Estimates for ideal, clean interfaces

## L12 CuAu3(111)/tetragonal BaTiO3(100) interface
ML-predicted r2SCAN+rVV10 results
remark: this method failed a lab check: work of separation
work of separation: 0.9 J/m²

## cubic LaS(100)/hexagonal Nb3Te4(10-10) interface
ML-predicted r2SCAN+rVV10 results
work of separation: 1.1 J/m²

## rhombohedral Ba2PCl(0001)/trigonal La2O3(01-11) interface
ML-predicted r2SCAN+rVV10 results
work of separation: 0.3 J/m²

## hexagonal Nb5N6(10-12)/tetragonal HfO2(100) interface
ML-predicted r2SCAN+rVV10 results
remark: this method failed a lab check: work of separation
work of separation: 2.5 J/m²

## cubic CoSi2(110)/cubic GaSb(110) interface
ML-predicted r2SCAN+rVV10 results
remark: this method failed a lab check: work of separation
work of separation: 1.5 J/m²

## antiperovskite Ti3InN(110)/cubic MgPd(100) interface
ML-predicted r2SCAN+rVV10 results
work of separation: 4.1 J/m²

## cubic LuMg(111)/rock-salt PaN(111) interface
ML-predicted r2SCAN+rVV10 results
work of separation: 2.4 J/m²

## tetragonal YB4(001)/rhombohedral BaSiF6(10-10) interface
ML-predicted r2SCAN+rVV10 results
remark: this method failed a lab check: work of separation
work of separation: 1 J/m²

## orthorhombic PtSi(100)/orthorhombic PtGe(001) interface
ML-predicted r2SCAN+rVV10 results
work of separation: 3.2 J/m²

## NaCl-type HoS(100)/tetragonal HfH2(101) interface
ML-predicted r2SCAN+rVV10 results
work of separation: 1.4 J/m²

## hexagonal NiSb(0001)/rhombohedral Ni3C(01-12) interface
ML-predicted r2SCAN+rVV10 results
work of separation: 4 J/m²

## Fd-3m LuRh2(100) on P6/mmm LaCu2(10-11)
ML-predicted r2SCAN+rVV10 results
work of separation: 3.2 J/m²